Estimated by a model fitted to DFT

VIr₃(100) (Pm3̄m)/ScSi(111) (Cmcm) junction by ML-estimated r2SCAN+rVV10 => work of separation W_sep 4.7 J/m^2